{"compound": "CuZr2N3", "space_group": "P-6m2, #187", "system": "absolute temperature 300 K", "method": "ML-r2SCAN meta-GGA", "lattice thermal conductivity in 100 nm grains [W/(m K)]": 6.1}
{"compound": "BaLa4Y", "space_group": "P4/mmm, #123", "method": "ML-r2SCAN meta-GGA", "rms Fermi velocity [×10⁵ m/s]": 3.25}